These calculated values have been blurred a little, so none is exact

Crystal; System; Method; Remark; Result
4H-silicon carbide; vacancy–P complex (V_Si–P_Si); approximate HSE06; P_Si–v_Si can rearrange into a lower defect; transition level above valence band (0/-1) 1.82 eV
gallium nitride; Sc–Mn complex (Sc_Ga–Mn_Ga); approximate HSE06; -; binding energy (positive if they attract) (Mn_Ga(0) + Sc_Ga(0) → Mn_Ga–Sc_Ga(0)) 0.42 eV
ferroelectric orthorhombic hafnium oxide; Ti–Si complex (Ti_Hf–Si_Hf); approximate HSE06; -; binding energy (positive if they attract) (between neutral defects) 0.64 eV